Machine-learning estimates, not calculations

We ran surrogate HSE06 on a nearest-neighbor pair of Sn substituting for Si and B on the C site in 4H-SiC and found that its binding energy for B_C(0) + Sn_Si(0) → B_C–Sn_Si(0) is 0.44 eV.
When Ca substituting for W as a nearest neighbour of the Cd_W substitutional defect in 2H-WS2 (space group P63/mmc) is calculated with estimated HSE06 (remark: shallow levels aren't counted), the charge transition level (0/-1) below the conduction band minimum is 1.04 eV.
We ran estimated HSE06 on hafnium substituting for silicon paired with a sodium atom occupying a zirconium site in zircon (ZrSiO4) and found that its binding energy, neutral complex from neutral partners is 0.5 eV.
When vanadium interstitial migration in cubic BAs (space group F-43m) (zinc-blende, q = +1) is calculated with surrogate HSE06, the migration barrier is 2.37 eV.
We ran surrogate HSE06 on Br on O's site next to W on Zn's site in InGaZnO4 (space group P2/m) (an ordered alloy) and found that its binding energy (positive if they attract) (Br_O(+1) + W_Zn(+1) → Br_O–W_Zn(+2)) is -0.33 eV.
When the La_Si-Mg_Si pair in β-Si3N4 is calculated with ML-HSE06 (remark: shallow levels aren't counted), the transition level above valence band (-2/-3) is 2.79 eV.
When a Hf_B substitution paired with a missing N atom in bulk hexagonal BN is calculated with ML-predicted HSE06, the E_B (neutral) is 4.89 eV.
When a complex of interstitial fluorine and an extra, interstitial nitrogen atom in Cu2O (space group Pn-3m) is calculated with ML-HSE06, the binding energy, neutral complex from neutral partners is 1.65 eV.
When the first-neighbour pair formed by Br occupying one O site and Hf occupying one La site in hexagonal La2O3 (space group P-3m1) is calculated with estimated HSE06 (remark: shallow levels aren't counted), the ε(+2/0) referenced to the valence band edge is 4.5 eV.
When a complex of substitutional Mg on the Zr site and Li at an interstitial site at nearest-neighbour separation in HfZrO4 (space group Pc) (an ordered alloy) is calculated with ML-predicted HSE06, the binding energy at E_F = the conduction band's bottom is 0.29 eV.
When Ba on Ga's site next to Mg on Ga's site in β-Ga2O3 is calculated with estimated HSE06, the equilibrium binding energy at mid-gap is -0.31 eV.
We ran ML-predicted HSE06 on the C_Zn substitutional defect as a nearest neighbour of one Se atom in an interstitial position in zinc-blende ZnSe (remark: shallow levels aren't counted) and found that its position of the 0/-2 level above the VBM is 2.22 eV.
We ran ML-predicted HSE06 on C on the Si sublattice immediately neighbouring an extra Fe atom between lattice sites in alpha-quartz SiO2 (space group P3221) and found that its binding energy, neutral complex from neutral partners is 0.87 eV.
We ran ML-predicted HSE06 on the C_O substitutional defect paired with an extra Be atom between lattice sites at nearest-neighbour distance in α-Al2O3 (remark: shallow levels aren't counted) and found that its transition level above valence band (+8/+6) is 0.65 eV.
We ran ML-estimated HSE06 on one Ge atom in place of a host Al atom and the Na_i defect side by side in wurtzite AlN (remark: shallow levels aren't counted) and found that its thermodynamic charge transition level (-1/-2) from the valence band is 5.54 eV.
We ran estimated HSE06 on a Ta_Zn substitution beside a Si atom occupying a Zn site in wurtzite ZnO (space group P63mc) and found that its pair binding energy at total charge +3 is -0.96 eV.